Formula & Symmetry & Case & Method & IP [eV] \\
\hline
(010)-oriented barium hexathiohypodiphosphate surface & P2_1/c & from the bulk band edges & ML-hybrid DFT (HSE06) & 6.66 \\
(110)-oriented MnSeS3 surface & P2_1/c & from the bulk band edges & ML-r2SCAN+rVV10 & 5.28 \\
CaFe2O4 & Cmcm & (011) surface, from the bulk band edges & ML-hybrid DFT (HSE06) & 6.94 \\
(110)-oriented Rb2Co3S4 surface & Ibam & from the bulk band edges & ML-DFT (r2SCAN) & 4.36 \\